Estimated by a model fitted to DFT

* TiAlN$_{2}$(110) [rock salt (100)]/MgGeAs$_{2}$(001) interface: ML-predicted r²SCAN+rVV10 (remark: this method failed a lab check: work of separation) work of separation W$_{sep}$ 1.18 J/m2
* P6/mmm AlB2(10-11) on Fm-3m Ag(110): ML-predicted r²SCAN+rVV10 work of separation W$_{sep}$ 1.87 J/m2